| formula | space group | case | functional | remark | result |
|---|---|---|---|---|---|
| amorphous zinc tin aluminum zirconium oxide (Sn/(Zn+Sn+Al+Zr) = 0.26, Al/(Zn+Sn+Al+Zr) = 0.22, Zr/(Zn+Sn+Al+Zr) = 0.2) | - | - | ML-DFT (r2SCAN) | a learned potential made the glass | static dielectric constant 14.8 |
| RbMn(SO4)2 | R-3 | (02-21) surface, from the bulk band edges | ML-r2SCAN+U | - | ionization energy 7.45 eV |
| β-Al1.5In0.5O3/β-In0.25Ga1.75O3 on β-Al0.5Ga1.5O3(001) | - | - | an ML model of a dielectric-dependent hybrid+SOC | this method failed a lab check | hole barrier from the first layer into the second -0.26 eV |
| Ba2LaAlSe5 | Cmc21 | - | ML-r2SCAN+rVV10 | - | hole mass 1.32 m_e |
| β-Al0.25In0.5Ga1.25O3/β-Al1.25In0.25Ga0.5O3 on β-In0.25Ga1.75O3(−201) | - | - | an ML model of a dielectric-dependent hybrid+SOC | this method failed a lab check | hole barrier from the first layer into the second 0.45 eV |
| CuGaSe2 | I-42d | Mg_{Cu}, at the chemical potential limit most favorable to the defect | ML-r2SCAN with HSE06 band edges | further charges may be stable | formation energy with Fermi level in mid gap 0.42 eV |
| In0.3125Ga0.6875As0.875P0.125–In0.1875Al0.0625Ga0.75As heterointerface, pseudomorphic on Sn(110) | - | - | ML-HSE06+SOC | this method failed a lab check | hole barrier from the first layer into the second -0.03 eV |
| CaGa7Cu2Pd4 | P2/m | - | ML-DFT (r2SCAN) | - | phonon-limited resistivity at 300 K 20.4 μΩ cm |
| Hf4CuSi4/β-Ga2O3(001) Schottky junction | - | - | ML-r2SCAN with HSE06 band edges | this method failed a lab check | electron barrier -0.05 eV |
| I-4 ZnGa2Se4(100) on Fm-3m PbSe(110) | - | - | ML-r2SCAN+rVV10 | this method failed a lab check | work of separation 0.32 J/m² |
| Ho2CoO4 | C2/m | - | ML-DFT (r2SCAN) | - | electronic permittivity 4.49 |
| RbZn2(BO3)F2 | P1 | Va_{F} | ML-r2SCAN with HSE06 band edges | further charges may be stable | transition level above valence band (+1/0) 4.27 eV |